Machine-learning estimates, not calculations

{"compound": "HfSiO4", "space_group": "I41/amd", "system": "Nb on Hf's site next to Ti on Hf's site", "method": "ML-estimated DFT-HSE06", "E_b (positive if bound) for neutral defects [eV]": 0.3}
{"compound": "rutile SnO2", "space_group": "P42/mnm", "system": "N on O's site next to Se on O's site", "method": "ML-estimated DFT-HSE06", "E_b (positive if bound) for N_{O} (q = +2) + Se_{O} (q = +2) → (N_{O}–Se_{O}) (q = +4) [eV]": 1.35}
{"compound": "zinc-blende SiGe", "space_group": "F-43m", "system": "Sn on Ge's site next to Sr on Si's site, an ordered alloy", "method": "ML-predicted DFT-HSE06", "E_b (positive if bound) for Sn_{Ge} (q = 0) + Sr_{Si} (q = -1) → (Sn_{Ge}–Sr_{Si}) (q = -1) [eV]": 0.17}
{"compound": "beta-Ga2O3", "system": "Cu_{Ga}-Mo_{Ga} complex", "method": "ML-predicted DFT-HSE06", "E_b (positive if bound) for E_F at midgap [eV]": 1.23}
{"compound": "HfO2", "space_group": "Pca21", "system": "Sr_{Hf}-K_{i} complex", "method": "ML-DFT-HSE06", "E_b (positive if bound) for Sr_{Hf} (q = -2) + K_{i} (q = -1) → (Sr_{Hf}–K_{i}) (q = -3) [eV]": 0.3}
{"compound": "2H-MoS2", "system": "Hf_{Mo}-Nb_{Mo} complex", "method": "surrogate DFT-HSE06", "E_b (positive if bound) for neutral defects [eV]": -0.04}
{"compound": "diamond cubic Si", "space_group": "Fd-3m", "system": "F on Si's site next to interstitial Ni", "method": "surrogate DFT-HSE06", "E_b (positive if bound) for F_{Si} (q = 0) + Ni_{i} (q = 0) → (F_{Si}–Ni_{i}) (q = 0) [eV]": 0.93}
{"compound": "4H-SiC", "system": "vanadium dopant on a silicon site paired with an interstitial sodium atom", "method": "estimated DFT-HSE06", "E_b (positive if bound) for vanadium_{Si} (q = 0) + Na_{i} (q = +1) → (vanadium_{Si}–Na_{i}) (q = +1) [eV]": 0.39}